Machine-learning estimates for known or invented materials:

AlCo₂Ga₄Ir₄Zn in P3m1, no. 156
functional: ML-r2SCAN meta-GGA
estimated band gap Eg: 0.00 eV

Mn₄ScSi₂ in P4₂/mnm, no. 136
functional: ML-r²SCAN, quasi-harmonic to first order
average linear CTE at 300 K (r2SCAN): 12.6 ppm/K

F₈K₄MoNaO₄V(001) surface in P2₁/m, no. 11
functional: ML-r²SCAN+rVV10
IP: 6.34 eV

Ni6Ir2Pd in P-3m1, neutral Ni vacancy, Ni-rich
functional: ML-r2SCAN meta-GGA
formation energy: 1.24 eV